Surrogate-model predictions for materials that may not exist (not calculations)

Within ML-r²SCAN+rVV10, Ba2Pb3Bi4 in Cmce is found to have a Poisson ratio of 0.329.
AgMg4V3O12 in I-42d was studied in ML-r2SCAN meta-GGA, where its electron mass (in the ab plane) equals 8.7 m_e.
Within ML-r2SCAN meta-GGA, intermetallic Ni₃Pd₂Ir in P1̄ is found to have a states at Fermi level with spin-orbit coupling of 0.96 per eV per atom.
Within ML-r2SCAN meta-GGA, intermetallic LaPdCo in C2/m is found to have an interband ε2 (1.25 eV) of 27.2.